About these data: all values are estimated by a machine-learned model of the named method and are neither calculated nor measured. Some random noise has been added.

Property: segregation energy per dopant atom; system: a single B atom replacing Si where Mo3Ga meets Si(110) (remark: an idealized interface); ML-predicted r2SCAN value: about -1.2 eV.
For a system consisting of Sb at a site normally held by Ge in the interfacial region of amorphous La0.6Al0.4O1.5/Ge(001) (remark: an idealized interface; a learned potential made the glass), the ML-predicted r2SCAN interface segregation energy is -0.1 eV.
Density functional theory with ML-predicted r2SCAN puts the dopant segregation energy (best interface site relative to the semiconductor interior, negative if the interface is preferred) for the Al_i defect placed at the NiGa (CsCl type)-on-Si(001) interface (remark: an idealized interface) at about -2.7 eV.
The ML-predicted r2SCAN interface segregation energy for substitutional N where PdSi meets Si(110) (remark: an idealized interface) is -2.0 eV.
The entry for Sb substituting for Si at the boundary between Si(001) and a film of NbNi3 (remark: an idealized interface) records the ML-predicted r2SCAN segregation energy as about -0.53 eV.
Our ML-predicted r2SCAN estimate of the segregation energy per atom (most stable interface position minus a position inside the semiconductor) for a single In atom replacing Si where Zr2Ag meets Si(001) (remark: an idealized interface) is about -1.60 eV.
The table lists the ML-predicted r2SCAN solute segregation energy (energy with the dopant at its preferred interface site less that with it in the semiconductor) for the WB/Si(001) heterointerface hosting the Co interstitial (remark: an idealized interface) as about -2.5 eV.
